Approximate values from a learned model (not first-principles results)

| crystal | space group | theory | remark | result |
|---|---|---|---|---|
| RaGeTeO6 | Pnma | ML-r2SCAN | without LO-TO splitting | top optical phonon 766 cm-1 |
| CaSmON | Pca21 | ML-HSE06 | 4f levels left out | predicted band gap 2.57 eV |
| K6Rb4Se5O20 | P212121 | ML-r2SCAN | without LO-TO splitting | top optical phonon 892 cm-1 |
| Ag4SO4Te | Pmmm, #47 | ML-r2SCAN+rVV10 | - | predicted band gap 0.49 eV |